Surrogate-model predictions for possibly hypothetical materials (not first-principles results):

[ML-r2SCAN+rVV10] Fr2TcCl6 [Fm-3m]: electron band mass = 4.5 mₑ
[ML-r2SCAN+rVV10] Mg8TaCr3In2Hg6 [Cm, monoclinic], (010) facet: electron work function = 4.02 eV
[ML-r²SCAN] Ca2Pd3Ge [R-3m, rhombohedral], (10-11) facet: surface energy σ = 1.04 J/m^2
[ML-r²SCAN] Ga61Ti24Al15 metallic glass (remark: a learned potential made the glass): volumetric mass density = 5.67 g/cm3